Within ML-r2SCAN+rVV10, monolayer GaS on PdBi2 is found to have a unrelaxed work of separation of 0.25 J/m².

Within ML-r2SCAN+rVV10, monolayer PdS2 on TaC(100) is found to have a unrelaxed work of separation of 1.19 J/m².

monolayer InSe on TiSe2 was studied in ML-r2SCAN+rVV10, where its unrelaxed work of separation equals 0.24 J/m².

Within ML-r2SCAN+rVV10, the Au(111)/monolayer GeSe contact is found to have a unrelaxed work of separation of 0.89 J/m².

the HfN(100)/monolayer phosphorene contact was studied in ML-r2SCAN+rVV10, where its unrelaxed work of separation equals 1.82 J/m².

monolayer HfS2 on NiSi2(111) was studied in ML-r2SCAN+rVV10, where its unrelaxed work of separation equals 0.51 J/m².

the Mo(100)/monolayer WSi₂N₄ contact was studied in ML-r2SCAN+rVV10, where its unrelaxed work of separation equals 1.01 J/m².

Within ML-r2SCAN+rVV10, the TiN(100)/monolayer phosphorene contact is found to have a unrelaxed work of separation of 0.93 J/m².

Within ML-r2SCAN+rVV10, the Ti(11-20)/monolayer PtSe₂ contact is found to have a unrelaxed work of separation of 5.71 J/m².

the Hf(0001)/monolayer phosphorene contact was studied in ML-r2SCAN+rVV10, where its unrelaxed work of separation equals 5.05 J/m².

the 1T-TaS₂/monolayer PtTe₂ contact was studied in ML-r2SCAN+rVV10, where its unrelaxed work of separation equals 0.32 J/m².

the 1T-TaS₂/monolayer WSe₂ contact was studied in ML-r2SCAN+rVV10, where its unrelaxed work of separation equals 0.33 J/m².

Within ML-r2SCAN+rVV10, monolayer h-BN on Cd(10-10) is found to have a unrelaxed work of separation of 0.31 J/m².

Within ML-r2SCAN+rVV10, the AuAl₂(111)/monolayer PdSe₂ contact is found to have a unrelaxed work of separation of 2.08 J/m².

the Pt₃Sn(111)/monolayer SnO contact was studied in ML-r2SCAN+rVV10, where its unrelaxed work of separation equals 1.92 J/m².

Within ML-r2SCAN+rVV10, the Ga(010)/monolayer arsenene contact is found to have a unrelaxed work of separation of 0.92 J/m².